# ML estimates for materials that may not exist

We ran ML-DD-RSH-CAM on a missing O atom (VO) in CdZr$_{4}$CsSb$_{3}$O$_{18}$ (space group C2) (remark: further charges may be stable) and found that its (+1/0) defect level above the top of the valence band is 2.56 eV.
We ran ML-r2SCAN+rVV10 with HSE06 band edges on Ba vacancy in BaTeSe2 (space group P-421m) (remark: further charges may be stable) and found that its (+1/0) defect level above the top of the valence band is 0.22 eV.
When an In-on-Sn substitution (InSn) in Sn$_{3}$GeO$_{8}$ (space group Immm) is calculated with ML-r2SCAN with HSE06 band edges (remark: further charges may be stable), the (+1/0) defect level above the top of the valence band is 0.17 eV.
When a Zr-on-Er substitution (ZrEr) in Er$_{2}$Ca$_{2}$O$_{5}$ (space group C2/m) is calculated with ML-r2SCAN with HSE06 band edges (remark: further charges may be stable; 4f levels left out), the (+1/0) defect level above the top of the valence band is 4.84 eV.
We ran ML-HSE06 on a Gd-on-Cu substitution (GdCu) in HfCu$_{2}$Te$_{3}$ (space group C2/m) (remark: further charges may be stable; 4f levels left out) and found that its (+1/0) defect level above the top of the valence band is 0.43 eV.
We ran ML-r2SCAN with HSE06 band edges on a H-on-O substitution (HO) in MoLi$_{4}$O$_{5}$ (space group P-1) (remark: further charges may be stable) and found that its (+1/0) defect level above the top of the valence band is 3.32 eV.
When interstitial H in TlPt2Se3 (space group P-3m1) is calculated with ML-r2SCAN with HSE06 band edges (remark: further charges may be stable), the (+1/0) defect level above the top of the valence band is 0.63 eV.
When a Te-on-Se substitution (TeSe) in HgCuAgSiSe$_{4}$ (space group I-4) is calculated with ML-HSE06 (remark: further charges may be stable), the (+1/0) defect level above the top of the valence band is 0.05 eV.
When Se on Sc's site in Mg11ScAgGeAs4Se8 (space group R3m) is calculated with ML-HSE06 (remark: further charges may be stable), the (+1/0) defect level above the top of the valence band is 0.29 eV.
When Se on Mo's site in Mo2SeS3 (space group Pm) is calculated with ML-DD-RSH-CAM (remark: further charges may be stable), the (+1/0) defect level above the top of the valence band is 0.03 eV.
When a N-on-O substitution (NO) in Mo$_{2}$Ag$_{2}$O$_{7}$ (space group P-1) is calculated with ML-r2SCAN with HSE06 band edges (remark: further charges may be stable), the (+1/0) defect level above the top of the valence band is 0.62 eV.
When Si on Ga's site in Mg3In2Ga2F18 (space group Pnnm) is calculated with ML-HSE06 (remark: further charges may be stable), the (+1/0) defect level above the top of the valence band is 6.07 eV.
We ran ML-r2SCAN with HSE06 band edges on an O-on-Te substitution (OTe) in SrTe$_{3}$ (space group P-42$_{1}$m) (remark: further charges may be stable) and found that its (+1/0) defect level above the top of the valence band is 0.31 eV.
We ran ML-DD-RSH-CAM on interstitial Ti in Pm2Ti2O7 (space group P21) (remark: further charges may be stable; 4f levels left out) and found that its (+1/0) defect level above the top of the valence band is 5.03 eV.
We ran ML-r2SCAN with HSE06 band edges on a Po-on-P substitution (PoP) in BeSiAsP (space group Cc) (remark: further charges may be stable) and found that its (+1/0) defect level above the top of the valence band is 1.37 eV.
We ran ML-DD-RSH-CAM on Ta on Sb's site in LaSb3O9 (space group P21/m) (remark: further charges may be stable) and found that its (+1/0) defect level above the top of the valence band is 1.68 eV.
We ran ML-r2SCAN with HSE06 band edges on interstitial V in BiVO4 (space group I41/a) (remark: further charges may be stable) and found that its (+1/0) defect level above the top of the valence band is 2.48 eV.
When an Al-on-Mg substitution (AlMg) in ZnCd$_{2}$MgSe$_{4}$ (space group I-4) is calculated with ML-HSE06 (remark: further charges may be stable), the (+1/0) defect level above the top of the valence band is 2.23 eV.
When a native In interstitial ($\mathrm{In_{i}}$) in In$_{2}$CdSe$_{4}$ (space group I-42m) is calculated with ML-HSE06 (remark: further charges may be stable), the (+1/0) defect level above the top of the valence band is 1.69 eV.
We ran ML-r2SCAN with HSE06 band edges on P on Ge's site in Ge (space group P63/mmc) (remark: further charges may be stable) and found that its (+1/0) defect level above the top of the valence band is 0.46 eV.
When B on N's site in AlN (space group F-43m) is calculated with ML-r2SCAN with HSE06 band edges (remark: further charges may be stable), the (+1/0) defect level above the top of the valence band is 1.87 eV.
We ran ML-HSE06 on interstitial H in YVO4 (space group Cmcm) (remark: further charges may be stable) and found that its (+1/0) defect level above the top of the valence band is 3.28 eV.
We ran ML-r2SCAN with HSE06 band edges on an interstitial H atom ($\mathrm{H_{i}}$) in TiO$_{2}$ (space group P2$_{1}$/c) (remark: further charges may be stable) and found that its (+1/0) defect level above the top of the valence band is 3.35 eV.
When a La-on-Ca substitution (LaCa) in TiZrCa$_{2}$Si$_{2}$O$_{10}$ (space group P-1) is calculated with ML-HSE06 (remark: further charges may be stable), the (+1/0) defect level above the top of the valence band is 3.96 eV.